Machine-learning estimates, not calculations

Calculations on Pm-3m BaNbO3(100) on R-3m KHoS2(0001) with surrogate r2SCAN+rVV10 (remark: this method failed a lab check: work of separation) yield a W_sep of 0.74 J m⁻².
With surrogate r2SCAN+rVV10, we obtain for the LiBr(110)/RuSi(110) interface a W_sep of 0.46 J m⁻².
Calculations on the TaRu(101)/CuGaO2(01-12) interface with surrogate r2SCAN+rVV10 (remark: this method failed a lab check: work of separation) yield a W_sep of 2.24 J m⁻².
With surrogate r2SCAN+rVV10, we obtain for the LaSe(100)/Co2FeSi(110) interface a W_sep of 1.92 J m⁻².
With surrogate r2SCAN+rVV10, we obtain for the Sn(110)/CsAu(110) interface (remark: this method failed a lab check: work of separation) a W_sep of 0.71 J m⁻².
With surrogate r2SCAN+rVV10, we obtain for the BaS(100)/CdF2(111) interface a W_sep of 0.69 J m⁻².
Calculations on the AlAs(100)/rhombohedral CuAlO2(01-12) interface with surrogate r2SCAN+rVV10 yield a W_sep of 1.12 J m⁻².
Calculations on the Ru2Si(010)/FeCo(110) interface with surrogate r2SCAN+rVV10 yield a W_sep of 4.62 J m⁻².
With surrogate r2SCAN+rVV10, we obtain for the SiO2(001) (P4_12_12)/Sr2Si(100) interface a W_sep of 2.79 J m⁻².
With surrogate r2SCAN+rVV10, we obtain for R-3m PtTe(0001) on P63/mcm Zr5Al3C(10-11) a W_sep of 1.84 J m⁻².
With surrogate r2SCAN+rVV10, we obtain for the V3S(110)/ZrMo2O8(001) interface (remark: this method failed a lab check: work of separation) a W_sep of 2.3 J m⁻².
Calculations on the Mo2C(101)/Ti2Se(010) interface with surrogate r2SCAN+rVV10 yield a W_sep of 3.78 J m⁻².